Machine-learning estimates, not calculations

At the ML-estimated HSE06 level, P on Ge's site next to interstitial Mn in diamond-cubic Ge [Fd-3m] shows a binding energy (positive if they attract) (between neutral defects) of 0.3 eV.
At the estimated HSE06 level, an In_Zr substitution paired with a phosphorus atom occupying an oxygen site in monoclinic ZrO2 [P21/c] shows a complex binding energy for total charge +2 of 1.44 eV.
At the ML-HSE06 level, S replacing a Si atom beside a N atom occupying a C site in 4H-SiC [P63mc] shows a binding energy (positive if they attract) (N_C(+1) + S_Si(0) → N_C–S_Si(+1)) of 1.33 eV.
According to surrogate HSE06, the N_O-Li_i pair in rutile GeO2 [P42/mnm] has a binding energy of the +6 complex of -1.09 eV.